ML-r2SCAN gives a film of ZrSr on a-Al$_{2}$O$_{3}$ (remark: a learned potential made the glass; this method failed a lab check) an effective work function of 3.27 eV.